Fe4Sc5CsTe10 (space group C2/m, No. 12) was studied in ML-r²SCAN, where its ωp equals 0.76 eV.
Ca5YMg4 (space group Pmmm) was studied in ML-r²SCAN, where its ωp equals 3.39 eV.
Within ML-r2SCAN+rVV10, Cs6Au2I2Cl (space group C2/m) is found to have an ωp of 1.02 eV.
Co4VH5 (space group I4/m, No. 87) was studied in ML-r²SCAN, where its ωp equals 3.40 eV.